Within an ML model of a learned potential, Se$_{46}$As$_{31}$Ga$_{13}$Te$_{10}$ glass is found to have a density (d) of 4.6 g cm⁻³.
Within ML-HSE06 hybrid DFT, an orthorhombic TlYMo$_{2}$O$_{8}$(112) slab (Pbcm) (from the bulk band edges) is found to have an ionization potential (IP) of 8.0 eV.
a rutile IrO$_{2}$(100) contact on rhombohedral Al$_{2}$O$_{3}$(0001), lattice match 3 was studied in ML-r²SCAN+rVV10 with HSE06 band edges (remark: this method failed a lab check), where its n-type Schottky barrier equals 5.6 eV.
a hexagonal Ti$_{5}$Si$_{3}$(10$\bar{1}$0) contact on monoclinic AlWO$_{4}$(20$\bar{1}$) was studied in ML-r²SCAN+rVV10 with HSE06 band edges (remark: this method failed a lab check), where its n-type Schottky barrier equals 0.3 eV.
Within ML-r²SCANh, rhombohedral MgAl$_{2}$SnO$_{6}$ (R3) is found to have an electronic dielectric constant of 3.3.
Zn0.4375Cd0.5625Se/Zn0.4375Cd0.3125Mg0.25Se on Zn0.625Cd0.375Se(001) was studied in ML-HSE06 + SOC (remark: this method failed a lab check), where its E$_{v}$(Zn$_{0.4375}$Cd$_{0.5625}$Se) - E$_{v}$(Zn$_{0.4375}$Cd$_{0.3125}$Mg$_{0.25}$Se) equals 0.2 eV.
Within ML-r2SCAN meta-GGA, a triclinic Sr$_{8}$InSn$_{7}$O$_{24}$(010) slab (P$\bar{1}$) is found to have an E$_{surf}$ of 1.3 J m⁻².
a film of cubic Mg$_{2}$Ge(110) on cubic CaO(100) was studied in ML-r²SCAN+rVV10 with HSE06 band edges, where its E$_{v}$(Mg$_{2}$Ge) - E$_{v}$(CaO) equals 3.4 eV.
Within ML-r2SCAN meta-GGA, rhombohedral YMg$_{3}$Ni$_{8}$ (R3) is found to have an intraband plasma frequency of 3.0 eV.
Within ML-r²SCAN on a learned potential's paths, interstitial In (In$_{\mathrm{i}}$) diffusion in monoclinic Y$_{21}$In$_{12}$Fe$_{3}$Ni$_{4}$Au$_{2}$ (P2$_{1}$/m) (path: the easiest) is found to have a diffusion energy barrier of 0.6 eV.
Within ML-r2SCAN meta-GGA, Lu and Ba on each other's sites in BaLu2O4 (Pnma) (charge: 0) is found to have a ΔE for site exchange of a nearby atom pair of 2.7 eV.
Within ML-r2SCAN meta-GGA, AgCo on amorphous Al2O3 (remark: a learned potential made the glass) is found to have a W$_{sep}$ (unrelaxed) of 0.5 J m⁻².